{"formula": "amorphous Si0.6Ta0.3Sc0.1O2.1", "xc": "an ML model of a learned potential", "density [g/cm³]": 3.81}
{"formula": "monoclinic Mg8Cu2Sn", "sg": "C2/m, No. 12", "xc": "ML-r²SCAN", "plasma frequency [eV]": 5.26}
{"formula": "orthorhombic Tb2PtSn4(110) slab", "sg": "Amm2, No. 38", "xc": "ML-RPBE", "RPBE ΔE_ads(*H) [eV]": -0.09}
{"formula": "LiAg2VO4", "sg": "Pmn21", "xc": "an ML model of a calculation of effective masses (r²SCAN on HSE06's structure, without spin-orbit coupling)", "direction-averaged hole mass [m₀]": 2.23}
{"formula": "In0.3125Ga0.6875As0.9375P0.0625–AlP heterointerface grown on GaAs(001)", "xc": "ML-HSE06+SOC", "remark": "this method failed a lab check", "ΔE_c (AlP relative to In0.3125Ga0.6875As0.9375P0.0625) [eV]": -0.07}
{"formula": "BaPtH3", "sg": "C2/c", "xc": "ML-r²SCAN", "ε(0)": 13.8}
{"formula": "Li2GeO3", "sg": "Cmc21", "case": "Al on Ge's site", "xc": "ML-r²SCAN with HSE06 band edges", "remark": "further charges may be stable", "charge-state transition level (-/0) referenced to the VBM [eV]": 1.80}
{"formula": "monoclinic CaAl2O4", "sg": "P21/m, No. 11", "case": "N substitutional on O", "xc": "ML-r²SCAN with HSE06 band edges", "remark": "further charges may be stable", "charge-state transition level (-/0) referenced to the VBM [eV]": 2.45}
{"formula": "ScGeBO5", "sg": "P31", "case": "(10-10) surface", "xc": "ML-r²SCAN", "ionization potential [eV]": 7.67}
{"formula": "Na3LiAl3FeO8", "sg": "P-1", "xc": "ML-r²SCAN, quasi-harmonic to first order", "r2SCAN-calculated average linear thermal expansivity at T = 300 K [ppm/K]": 12.9}
{"formula": "rhombohedral Ca2SeS", "sg": "R-3m, No. 166", "xc": "ML-r²SCAN+rVV10", "heat of formation [eV atom⁻¹]": -2.41}
{"formula": "tetragonal ZnBe4(CN2)5", "sg": "I-4, No. 82", "xc": "ML-r²SCANh", "remark": "without LO-TO splitting", "highest phonon wavenumber at q = 0 (without LO–TO splitting) [1/cm]": 2178}
{"formula": "ZnO(10-10) contacted by PdSb", "xc": "ML-r²SCAN", "interfacial energy σ [J/m2]": 1.18}
{"formula": "SiGe(110) contacted by Sc3FeC4", "xc": "ML-r²SCAN", "interfacial energy σ [J/m2]": 0.27}
{"formula": "rhombohedral Ba4Pt2HfTiO12", "sg": "R-3m, No. 166", "case": "Na substitutional on Ba", "xc": "an ML model of the study of a defect (r²SCAN+rVV10, against HSE06's band edges, with one trapped carrier's self-interaction removed)", "remark": "further charges may be stable", "defect formation energy E_f (E_F at midgap, most favorable chemical potentials) [eV]": 0.18}
{"formula": "Pr3OsO7", "sg": "Cmcm", "xc": "ML-r²SCAN", "average electron effective mass [m₀]": 2.03}